Task: estimate the ML-r²SCAN result for AuSbO4 in C2/c.
Answer: vm 2.1 km s⁻¹

Q: What does ML-r²SCAN give for YMgCuAg in F-43m?
A: The predicted energy gap including spin-orbit interaction is 0.0 eV.

Task: estimate the ML-r2SCAN with HSE06 band edges result for Ta3Sn on a ZnO(0001) substrate (remark: this method failed a lab check).
Answer: Schottky barrier to the valence band 3.2 eV

Task: estimate the ML-r²SCAN result for RaAs8 in P-1.
Answer: Eg (r2SCAN, no SOC) 0.7 eV

Q: What does ML-r²SCAN give for ErNiO2 in R-3m?
A: The maximum phonon wavenumber is 705 cm⁻¹.

Task: estimate the ML-r²SCAN result for Sc2Ir2Cu in C2/c.
Answer: Fermi-level DOS including spin-orbit effects 0.52 per eV per atom

Task: estimate the ML-HSE06 result for substitutional N on the Zn site in Cu2ZnSiSe2S2 in C2 (remark: further charges may be stable).
Answer: trap depth Ec − Et (0/-1) 1.3 eV

Q: What does ML-r²SCAN give for LaNaZnP2 in P3m1?
A: The m*h,∥c is 1.1 m_e.